Na6TlNb3Si6O24 (P1, no. 1), Vac_O (q = 0), O-rich
functional: ML-r²SCAN
formation energy E_f: 2.1 eV

Tm2As2O7 (Fd-3m, no. 227), Vac_As (q = 0), As-rich
functional: ML-r2SCAN+U
formation energy E_f: 2.0 eV

BaHfF6 (R-3, no. 148), Vac_F (q = 0), F-rich
functional: ML-r²SCAN
formation energy E_f: 6.7 eV

ScMn6Sn6 (P6/mmm), neutral Sc vacancy, Sc-rich
functional: ML-r²SCAN
formation energy E_f: 2.2 eV

Si(HPO4)2 (P1), neutral H vacancy, H-rich
functional: ML-r²SCAN
formation energy E_f: 3.8 eV

Sc3VN4 (Pm-3m, no. 221), Va_V (q = 0), V-rich
functional: ML-r²SCAN
formation energy E_f: 3.8 eV

Fe4SnSb (P-62m, no. 189), Vac_Sn (q = 0), Sn-rich
functional: ML-r²SCAN
formation energy E_f: 1.1 eV

UV4N5 (I4/m, no. 87), Va_N (q = 0), N-rich
functional: ML-r²SCAN
formation energy E_f: 2.6 eV